Output of a DFT surrogate for real and hypothetical materials (not calculations).

[ML-r2SCAN+rVV10] monolayer HfS2 on Al(111): unrelaxed work of separation W_sep = 0.5 J/m2
[ML-r2SCAN+rVV10] SrMg3Hg12Se16 in No. 176, (10-10) facet: ionization potential = 5.7 eV
[ML-r2SCAN+U] TiVCuSi2O9 in No. 102: K0 = 201 GPa
[ML-DFT-r2SCAN] amorphous Ir62Ta21Mg17 (remark: a learned potential made the glass): density = 15.0 g/cm3